Approximate values: calculated results with some random noise added.

For the migration energy for two-dimensional diffusion in the (0 0 1) plane of migration of the Fe_Al–V_Al pair in AlN (-3 charge state, unpaired electrons: 5), approximate HSE06 yields about 2.08 eV.
The table lists the approximate HSE06 energy barrier for migration along [0 1 0] for migration of the N_O–V_O pair in θ-Al₂O₃ (C2/m, +1 charge state) as 3.02 eV.
The table lists the approximate HSE06 binding energy Eb (Cd_In′ + Se_P• → (Cd_In–Se_P)×, positive = bound) for the Cd_In–Se_P complex in InP as about 0.72 eV.
Density functional theory with approximate HSE06 with spin–orbit coupling puts the VBO (first layer − the second layer) for the InP/InGaAs (87.5% In) heterojunction, pseudomorphic on InAs₀.₁₈₇₅P₀.₈₁₂₅(001) at -0.58 eV.
With approximate r2SCAN, the single-vacancy formation energy for migration of the Ga_W–V_W pair in W is about 3.54 eV.
In this work, the VBO (bottom layer − the top layer) for a vertical GaS/Sb₂Te₃ heterostructure of monolayers (remark: this method failed a lab check: barrier for holes) at the approximate r2SCAN+rVV10 with HSE06 band edges level is 1.76 eV.
Result for the Mg_Hf–V_O complex in ferroelectric orthorhombic HfO₂, approximate r2SCAN level, metastable (3-/2-) charge transition level above the VBM: 5.1 eV.
For a vertical Cu₂WS₄/GaS heterostructure of monolayers, the CBO (top layer − the bottom layer) at the approximate r2SCAN+rVV10 with HSE06 band edges level of theory is -0.25 eV.
With exchange and correlation described by approximate HSE06, the (1-/1+) charge transition level below the CBM for the N_As–S_As complex in GaAs (remark: the host may rearrange around N_As–S_As(-1)) is about -0.1 eV.
The value we adopt for the approximate r2SCAN+rVV10 with HSE06 band edges VBO (bottom layer − the top layer) of a vertical ZrSe₃/InSe heterostructure of monolayers (remark: this method failed a lab check: barrier for holes) is -1.0 eV.
The approximate HSE06 number for the binding energy Eb (neutral defects, positive = bound) of the Si_B–Si_B complex in cubic BAs (F4̄3m) is 0.96 eV.
Next is the C_Si–Naᵢ complex in alpha-quartz SiO₂ (remark: C_Si–Na_i can rearrange into a lower defect), where approximate r2SCAN puts the (0/1+) charge transition level above the VBM at 5.13 eV.
For the binding energy Eb (Mg_Sc′ + V_O•• → (Mg_Sc–V_O)•, positive = bound) for the Mg_Sc–V_O complex in cubic Sc₂O₃ (Ia3̄), the approximate r2SCAN value is 0.86 eV.
